Learned estimates of DFT results.

Calculations on Ba3La6HfSi6Ni12 [R-3m] with ML-r2SCAN yield a shear modulus μ of 22 GPa. With ML-r2SCAN, we obtain for In2Ga4Cu3Se9S3 [I4/mmm] a shear modulus μ of 19 GPa. Calculations on HfTiAs2 [P-3m1] with ML-r2SCAN yield a shear modulus μ of 76 GPa. With ML-r2SCAN, we obtain for TiPtSn5 [P4/mmm] a shear modulus μ of 17 GPa. Calculations on C13H10Cl2O3 [P-1] with ML-r2SCAN+rVV10 yield a shear modulus μ of 5 GPa. With ML-r2SCAN, we obtain for ScCrS2 [Pnnm] a shear modulus μ of 53 GPa. Calculations on MnFeGaB2 [Amm2] with ML-r2SCAN yield a shear modulus μ of 120 GPa. Calculations on Li2MgAlInTe5 [P-1] with ML-r2SCAN+rVV10 yield a shear modulus μ of 11 GPa. Calculations on Li2BaTiO4 [Pmn21] with ML-r2SCAN yield a shear modulus μ of 28 GPa. With ML-r2SCAN, we obtain for RhCu4Zn4 [I4/mmm] a shear modulus μ of 49 GPa. Calculations on Ir2Si [Pnma] with ML-LDA yield a shear modulus μ of 124 GPa. Calculations on K2TiTeO6 [R3] with ML-r2SCAN yield a shear modulus μ of 33 GPa.